Surrogate-model predictions for real and hypothetical materials (not first-principles results)

Crystal & Symmetry & Case & Method & Remark & Result \\
\hline
orthorhombic K$_4$BN$_2$Cl & Fdd2 & - & ML-DFT-r2SCAN & - & electronic dielectric permittivity ε$_{el}$ (r2SCAN meta-GGA) 2.87 \\
orthorhombic Ba$_4$RuIr$_2$O$_{10}$ & Cmc2$_1$ & - & ML-DFT-HSE06 & - & high-frequency dielectric constant ε$_∞$ 6.04 \\
monoclinic Ni$_2$AlTaO$_6$ & P2$_1$/c & - & ML-DFT-r2SCAN & - & electronic dielectric permittivity ε$_{el}$ (r2SCAN meta-GGA) 4.91 \\
monoclinic YCuTeS & P2$_1$/c & bromine incorporated on the sulfur sublattice & ML-DFT-HSE06 & further charges may be stable & ε(0/1+) − E$_v$ 1.09 eV \\
amorphous germanium-arsenic-tellurium-selenium (13 at.% Ge, 45 at.% As, 14 at.% Te and 28 at.% Se) & - & - & ML-DFT-HSE06 & a learned potential made the glass & predicted bandgap energy with band tails omitted 1.75 eV \\
trigonal Sr$_2$RhC$_2$ & P-3m1 & (11-20) surface & ML-RPBE & - & energy of hydrogen adsorption with the revised Perdew–Burke–Ernzerhof (RPBE) functional -0.46 eV \\
hexagonal LaF$_3$ & P6$_3$/m & (10-10) surface & ML-r²SCAN+rVV10 & - & VBM depth below vacuum 8.89 eV \\
ZrZn on SiGe(001) & - & - & ML-r²SCAN with HSE06 band edges & this method failed a lab check & Schottky barrier height for electrons 0.47 eV \\
tetragonal Ba$_2$ZrO$_4$(001)/tetragonal MnO$_2$(100) interface & - & - & ML-r²SCAN+rVV10 & this method failed a lab check & W$_{sep}$ 0.67 J/m^2 \\
InP–Cd$_{0.125}$Mg$_{0.875}$S heterointerface, (001) orientation, at the in-plane lattice constant of Zn$_{0.125}$Cd$_{0.875}$Se & - & - & ML-HSE06+SOC & this method failed a lab check & band offset CBM(Cd$_{0.125}$Mg$_{0.875}$S) − CBM(InP) 0.81 eV \\
rhombohedral K$_2$Na$_2$HgAs$_2$ & R-3m & hydrogen interstitial defect, at the chemical potential limit most favorable to the defect & ML-r²SCAN+rVV10 with HSE06 band edges & further charges may be stable & formation energy with the Fermi level at midgap 1.11 eV \\
tetragonal Zr$_4$CuGe$_2$ & I-4 & - & ML-DFT-r2SCAN & - & B$_0$ 124 GPa \\
amorphous Si65Ge16Li13Ti6 oxide & - & - & ML-r²SCAN+rVV10 & a learned potential made the glass & formation energy -2.74 eV atom⁻¹ \\
tetragonal SrRh$_2$Co$_2$ThO$_8$ & P4/mmm & (103) surface & ML-DFT-r2SCAN & - & surface energy σ 1.32 J/m^2 \\
orthorhombic SrLa$_2$O$_4$ & Cmcm & - & ML-GW (G0W0@r²SCAN) & - & predicted E$_{gap}$ 4.81 eV \\
orthorhombic CrB$_5$ & Cmcm & boron–chromium anti-site defect pair, charge: 0 & ML-r²SCAN+rVV10 & - & energy cost of swapping two nearby atoms 5.00 eV \\
trigonal Li$_3$TiFeIr$_3$O$_{13}$ & P-3m1 & - & ML-DFT-HSE06 & - & predicted E$_{gap}$ 0.00 eV \\
RbCO2F & Pnma & - & ML-DFT-r2SCAN & - & static ε$_r$ 4.51 \\
orthorhombic ZnGa$_2$O$_4$ & Imma & magnesium incorporated on the gallium sublattice & ML-r²SCAN with HSE06 band edges & further charges may be stable & ε(1−/0) − E$_v$ 0.75 eV \\
rhombohedral Ni$_2$O(OH)$_2$ & R-3m & - & ML-r²SCAN+U & - & CBM effective mass 0.57 mₑ \\
triclinic C$_4$H$_{17}$N$_8$O$_4$PS$_2$ & P-1 & - & ML-DFT-HSE06 & - & high-frequency dielectric constant ε$_∞$ 2.70 \\
cubic HfW$_3$C$_4$ & Pm-3m & neutral vacant carbon site, C-rich limit & ML-DFT-r2SCAN & - & E$_{form}$ -0.73 eV \\
NdBi2O4Br & P4/mmm & - & ML-DFT-HSE06 & - & high-frequency dielectric constant ε$_∞$ 5.18 \\
Zr3RhPd2Al3 & P-62m & (10-10) surface & ML-DFT-r2SCAN & - & work function φ 3.84 eV \\